crystal & space group & theory & RMS Fermi velocity [×10⁵ m/s] \\
\hline
In$_7$Mn$_5$Zr & #8 & ML-r2SCAN & 2.21 \\
Sc$_8$Si$_3$BiSe$_4$ & #166 & ML-r2SCAN & 5.75 \\
Y2Te & I4/mmm & ML-r2SCAN & 3.75 \\
Ru$_9$Ir$_9$La$_{25}$S$_2$ & #187 & ML-r2SCAN & 2.28 \\
HfEuSr$_2$S$_5$ & #36 & ML-r2SCAN & 1.10 \\
Mg$_3$CuPd$_4$La$_2$ & #115 & ML-r2SCAN & 5.25 \\
Ru$_3$Mn$_3$ScZr & #31 & ML-r2SCAN & 2.05 \\
Sc3FeGeBiRu3 & P-62m & ML-r2SCAN & 2.78 \\
ZnTa$_2$Sc$_2$ & #15 & ML-r2SCAN & 2.28 \\
Sn$_4$Co$_2$Sc$_3$ & #12 & ML-r2SCAN & 2.65 \\
InAg$_5$La$_6$ & #65 & ML-r2SCAN & 3.70 \\
Cu$_2$Y$_2$La & #127 & ML-r2SCAN & 2.78 \\
IrAl$_8$Nb$_3$La$_6$ & #12 & ML-r2SCAN & 2.59 \\
Pt$_6$MnNb & #123 & ML-r2SCAN & 3.71 \\
Ca$_8$Y$_4$B$_9$As$_3$Pd$_{12}$Rh$_{24}$ & #229 & ML-r2SCAN & 3.46 \\
Au$_8$NiCo & #139 & ML-r2SCAN & 5.96 \\
Mn$_3$Sr$_3$Si$_9$C$_8$ & #129 & ML-r2SCAN+rVV10 & 2.75 \\
Sc$_2$GdLaS$_4$ & #10 & ML-r2SCAN & 6.11 \\
Ba2Sr3Si4 & P21/c & ML-r2SCAN & 1.42 \\
Zn$_2$Pt$_4$Zr$_3$ & #12 & ML-r2SCAN & 3.71 \\
RuGe3 & P-4m2 & ML-r2SCAN & 3.08 \\
Rh$_2$AlSi$_2$ & #139 & ML-r2SCAN & 6.62 \\
CuZn$_3$Au$_4$Sr$_2$ & #5 & ML-r2SCAN & 7.15 \\
TiNbCrMn & F-43m & ML-r2SCAN & 4.15 \\
Sn$_3$La$_3$Sb$_6$O$_{20}$ & #38 & ML-r2SCAN & 3.70 \\
Ti$_2$TaC$_3$ & #164 & ML-r2SCAN & 6.86 \\
Sn$_4$PtIr & #123 & ML-r2SCAN & 9.2 \\
Ga$_3$Te$_7$Pt$_3$Se$_3$ & #7 & ML-r2SCAN+rVV10 & 3.40 \\
CuSrP$_2$ & #42 & ML-r2SCAN & 4.01 \\
LaMg2In6 & Immm & ML-r2SCAN & 6.52 \\
Al$_3$Ce$_2$Ge$_6$ & #63 & ML-r2SCAN & 3.69 \\
UHoLi$_2$CN & #1 & ML-r2SCAN+rVV10 & 2.33 \\